Within ML-r2SCAN+rVV10, a (102) slab of silver cobalt gallium sulfide (Ag2CoGaS4) (space group I-42m) is found to have an E_vac − EF of 5.86 eV. Within ML-r2SCAN with HSE06's shift, amorphous Ti49W27Co24 oxide (remark: a learned potential made the glass; this method failed a lab check) is found to have an estimated Tauc optical gap of 3.97 eV. amorphous As68B32 oxide was studied in ML-r2SCAN (remark: a learned potential made the glass), where its ε(0) equals 6.90. Within ML-r2SCAN, thorium tantalum tin oxide (ThTa4SnO14) (space group Cmcm) (temperature: 300 K) is found to have an isotope-pure lattice thermal conductivity (LTC) of 4.5 W/mK.